# Surrogate-model predictions

* Se-As-Hf glass (24 at.% As and 18 at.% Hf, balance Se): ML-r²SCAN (remark: a learned potential made the glass) dielectric constant κ (static) 14.2
* KNdS₂ (101̄4) [R3̄m] deposited on SrHCl (001) [P4/nmm]: ML-r²SCAN+rVV10 (remark: this method failed a lab check) work of separation 0.45 J/m2
* ThCO₄ (space group #52), T = 300 K: ML-r²SCAN monoisotopic lattice thermal conductivity 3.3 W/m-K
* SiTaSb₂ (space group #194), (0001) surface: an ML model of the study of adsorption in HSE06 (starting from r²SCAN's structures) CO adsorption energy (HSE06) -0.29 eV
* MgSnP₂O₇ (space group #5): ML-r²SCAN predicted electronic band gap 3.77 eV
* Li₄Ta₃NbO₁₂ (space group #146), N replacing O: an ML model of the study of a defect (r²SCAN, against HSE06's band edges) (remark: further charges may be stable) ΔE_f of the defect at midgap under optimal growth conditions for its formation 2.15 eV
* TiB3O6 (space group P63cm), temperature: 300: ML-r²SCAN isotropic average of the lattice thermal conductivity tensor at 300 K without isotopic disorder (phonon Boltzmann equation, r2SCAN meta-GGA) 8.1 W/m-K
* CsLiMgH₄ (space group #63): ML-r²SCAN B_0 23.2 GPa
* CaCuSb₂ (space group #129): ML-r²SCAN intrinsic resistivity at 300 K 36.6 μΩ·cm
* SrCu₂GeS₄ (space group #154), Rh replacing Ge, at the chemical potential limit most favorable to the defect: ML-r²SCAN with HSE06 band edges (remark: further charges may be stable) defect formation energy at mid-gap 1.55 eV
* GeS₂ (space group #186), Ge vacancy: ML-r²SCAN+rVV10 with HSE06 band edges (remark: further charges may be stable) charge-state transition level (+1/0) referenced to the VBM 0.66 eV
* Ag2MnO (space group P4/mmm): ML-r²SCAN shear modulus 33.8 GPa
* Y₂Sc₁₂Cu₄Te₇ (space group #189): ML-r²SCAN shear modulus 38.5 GPa
* RbCu₂NbTe₄ (space group #40): ML-r²SCAN+rVV10 effective mass of electrons 1.47 m_0
* Zn₂VN₄ (space group #9), neutral N vacancy, N-rich growth conditions: ML-r²SCAN E_form -0.05 eV
* Al-Si-B-O glass (cation ratio Al:Si:B = 76:19:5): ML-r²SCAN+rVV10 (remark: a learned potential made the glass) energy of formation -3.12 eV/atom